Surrogate-model predictions

[estimated DFT-HSE06] rhombohedral yttrium oxide fluoride, diffusion of the W_Y-v_Y complex, q=0: migration barrier = 3.57 eV